Estimated by a model fitted to DFT

With ML-r2SCAN+rVV10, we obtain for body-centered cubic K(110) on top of rhombohedral NaLuS2(10-14) (remark: this method failed a lab check: work of separation) a W_sep of 0.39 J/m^2.
Calculations on cubic YB6(111) on top of hexagonal Mg(0001) with ML-r2SCAN+rVV10 yield a W_sep of 1.17 J/m^2.
With ML-r2SCAN+rVV10, we obtain for P63/mmc AuSn(0001) on P6/mmm TiB2(10-11) a W_sep of 2.37 J/m^2.
Calculations on tetragonal Hf2Ge(112) on top of trigonal MgCl2(0001) with ML-r2SCAN+rVV10 (remark: this method failed a lab check: work of separation) yield a W_sep of 0.34 J/m^2.
With ML-r2SCAN+rVV10, we obtain for orthorhombic PtSi(011) on top of cubic BAs(111)A (remark: this method failed a lab check: work of separation) a W_sep of 2.29 J/m^2.
With ML-r2SCAN+rVV10, we obtain for CuAu(101) on ZrSiO4(101) (zircon structure) (remark: this method failed a lab check: a work of adhesion's change between two substrates) a W_sep of 1 J/m^2.
With ML-r2SCAN+rVV10, we obtain for cubic Mo3Si(100) on top of MoSi2-type OsAl2(001) (remark: this method failed a lab check: work of separation) a W_sep of 3.55 J/m^2.
With ML-r2SCAN+rVV10, we obtain for Fm-3m ScSb(100) on Pa-3 RuTe2(100) (remark: this method failed a lab check: work of separation) a W_sep of 0.63 J/m^2.